Estimates, from a fitted model

ML-estimated Young modulus [GPa]
FeSeN, 186
Co4N5 (Pbam, No. 55), 201
Ta7Fe5.7Zn0.3, 264
Nb2OsC, 345
Y2S7C2, 43.4
Ti0.4Nb0.6C, 510
Ni8Si2B3, 234
Nb0.79Pb0.21, 130